ML estimates for possibly hypothetical materials (not first-principles results).

Y<sub>8</sub>RhPd<sub>2</sub>Sb (space group P2/m, #10) by ML-DFT (r2SCAN) => plasma frequency 1.9 eV
Ba<sub>2</sub>Sr<sub>6</sub>Zr<sub>3</sub>Pa<sub>3</sub> (space group P4mm, #99) by ML-r2SCAN, from the Fermi surface => mean plasma frequency 1.7 eV
Ca4La4MgAg7 (space group P4/mmm) by ML-DFT (r2SCAN) => plasma frequency 3.8 eV
VNi<sub>3</sub>Pt<sub>4</sub> (space group I4/mmm, #139) by ML-DFT (r2SCAN) => plasma frequency 3.8 eV